- MgSiN2 [R-3m], (10-14)-oriented surface: ML-DFT (PBEsol) ionization energy 4.69 eV
- Pt3In/InAlP2(110) contact: ML-r2SCAN with HSE06 band edges (remark: this method failed a lab check) electron barrier 1.20 eV
- KTaO3/Sr0.5Pb0.5Hf0.5Ti0.5O3 heterojunction grown on Sr0.5Ca0.5Zr0.5Ti0.5O3(001): an ML model of a dielectric-dependent hybrid + spin-orbit coupling (remark: this method failed a lab check) hole barrier from the first layer into the second -1.13 eV
- YMn4B4 [P42/n], interchange of one B atom and one Mn atom, charge: 0: ML-r2SCAN meta-GGA energy to exchange two nearby atoms 3.50 eV
- Pm-3m LaPd3(110) on P21/m V2O5(001): ML-r2SCAN+rVV10 (remark: this method failed a lab check) work of separation 2.30 J/m²
- glassy Ga2O3-Ta2O5-SrO (27.8 mol% Ta2O5 and 26.1 mol% SrO, balance Ga2O3): an ML model of a learned potential density 5.46 g/cm³
- RaSr2O3 [P-3m1]: ML-r2SCAN meta-GGA electronic permittivity by r2SCAN 3.70
- HfSnMoTe6 [P-1]: ML-r2SCAN+rVV10 estimated band gap 0.00 eV
- RuPb on top of SiO2: ML-r2SCAN meta-GGA (remark: a learned potential made the glass; this method failed a lab check) effective work function 3.95 eV
- glassy Al0.63Si0.31Ti0.06OxNy (N/(N+O) = 0.1): an ML model of a learned potential density 2.77 g/cm³
- AgYTe2(101) (P-421m)/BaSnO3(110) (Pm-3m) junction: ML-r2SCAN+rVV10 (remark: this method failed a lab check) work of separation 1.28 J/m²
- Al3Ca on top of HfO2, with 2 interfacial O atoms per nm²: ML-r2SCAN meta-GGA (remark: a learned potential made the glass) unrelaxed work of separation 2.48 J/m²